Surrogate-model predictions

trigonal Ti3O (10-10) grown on orthorhombic scandium monosilicide (010) by ML-r2SCAN+rVV10 -> work of interfacial separation 2.36 J/m^2
orthorhombic iridium monosilicide (101) grown on orthorhombic Cu3Sn (100) by ML-r2SCAN+rVV10 -> work of interfacial separation 2.48 J/m^2
delafossite PtCoO2 (0001) grown on cubic LaRu2 (111) by ML-r2SCAN+rVV10 -> work of interfacial separation 4.7 J/m^2
orthorhombic indium phosphate (011) grown on orthorhombic sodium tetrafluoroaluminate (010) by ML-r2SCAN+rVV10 -> work of interfacial separation 0.38 J/m^2
Fm-3m Pt(100) on Pm-3n W(100) by ML-r2SCAN+rVV10 -> work of interfacial separation 6.08 J/m^2
Fm-3m Rh(110) on Pnma CaTiO3(100) by ML-r2SCAN+rVV10 (remark: this method failed a lab check: work of separation) -> work of interfacial separation 1.58 J/m^2
tetragonal Ti5Si4 (001) grown on cubic rubidium hexachloroplatinate (110) by ML-r2SCAN+rVV10 (remark: this method failed a lab check: work of separation) -> work of interfacial separation 1.56 J/m^2
P63/m Nb3Se4(10-10) on R-3c Cr2O3(01-12) by ML-r2SCAN+rVV10 (remark: this method failed a lab check: work of separation) -> work of interfacial separation 1.62 J/m^2
Fm-3m LiBr(100) on Fm-3m HgF2(110) by ML-r2SCAN+rVV10 -> work of interfacial separation 0.98 J/m^2
Ru(0001) on B-ended YB2(0001) (aluminium diboride structure) by ML-r2SCAN+rVV10 (remark: this method has passed no lab check, and failed one on pairs that react) -> work of separation (WoS) 5.95 J/m^2
orthorhombic hafnium disilicide (001) grown on orthorhombic Ta3S2 (010) by ML-r2SCAN+rVV10 -> work of interfacial separation 0.79 J/m^2
Pm-3m YPt3(111) on Fm-3m K2S(111) by ML-r2SCAN+rVV10 (remark: this method failed a lab check: work of separation) -> work of interfacial separation 0.72 J/m^2